Estimates, from a fitted model

Each compound, then its ML-estimated energy gap [electron-volts]
GaAs₀.₀₄Sb₀.₉₆: 0.66
Mg₂SnGeP₄: 1.98
Na₃Al₀.₈Ga₀.₂Se₃: 3.04
Al₁.₀₆La₀.₉₄Se₃: 2.12
AgCdPS₃: 2.58
Li₆Ti₂O₇ [C2/c, #15]: 4.29
Sn₀.₅₄In₀.₄₆Bi₂Te₄: 0.25
H5C3N1.92P0.08Cl: 4.23
CsPb₂Cl₀.₈₇Br₄.₁₃: 3.79
KGeAs [P6₃mc, #186]: 0.87
NaBiSO: 1.46
EuCu2Ge0.94Sn0.06S4: 2.22
Al1.99Fe0.01O3: 6.47
NaYb(PO3)2: 2.90
Sr3Mn0.73Ru1.27O7: 0.69
CaCe₂Se₄: 1.86
Sc₂W₂O₇ [P1̄, #2]: 0.74
PdS₀.₉₅Se₀.₀₅: 0.91
BaZr₂O₅: 4.77
Tl₂S₀.₈₅Te₀.₁₅: 0.86
Cu₃P₀.₇As₀.₃Se₄: 1.19
TlAl(SiSe3)2: 2.46
Ca₁₂Fe₁₁Sb₃N₁₃: 0.50
Y₁.₁₆Gd₀.₈₄Na₀.₃O₂.₉₂: 5.63